Neural-network predictions for materials that may not exist

Compound & Space group & Case & Method & Remark & Result \\
\hline
In0.375Al0.625P/Al0.0625Ga0.9375As on In0.1875Ga0.8125As(110) & - & - & ML-HSE06 + spin-orbit coupling & this method failed a lab check & VBO (In$_{0.375}$Al$_{0.625}$P − Al$_{0.0625}$Ga$_{0.9375}$As) -0.74 eV \\
Mg3SiPN5 & P21/c & neutral Si vacancy, Si-rich & ML-r2SCAN+rVV10 & - & formation energy 9.70 eV \\
MgB2C2 & P-31m & C vacancy & ML-r2SCAN with HSE06 band edges & further charges may be stable & donor level (+/0) above E$_v$ 1.15 eV \\
NbHgF$_6$ & R-3 & - & ML-DFT-r2SCAN & - & bulk modulus K 9.1 GPa \\